Approximate values from a learned model for materials that may not exist:

Sn$_3$Se (P-3m1, #164)
functional: ML-r²SCAN+rVV10, from the Fermi surface
average unscreened plasma frequency: 3.2 eV

Ca$_3$Ga$_2$N$_4$ (C2/c, #15), Nd$_{\mathrm{Ca}}$, growth conditions most conducive to defect formation
functional: ML-r²SCAN with HSE06 band edges
remark: further charges may be stable
formation energy ΔE$_f$ with the Fermi level at the center of the bandgap: 0.7 eV

amorphous Al$_{0.8}$Sc$_{0.2}$O$_{1.29}$N$_{0.14}$/4H-SiC heterojunction
functional: ML-r²SCAN with hybrid band edges
remark: a learned potential made the glass; this method failed a lab check
electron barrier from 4H-SiC into Al$_{0.8}$Sc$_{0.2}$O$_{1.29}$N$_{0.14}$: 1.0 eV

InGaP$_2$(001)/Ca interface
functional: ML-r2SCAN meta-GGA
interfacial energy per unit area (γ$_{int}$): -3.2 J/m2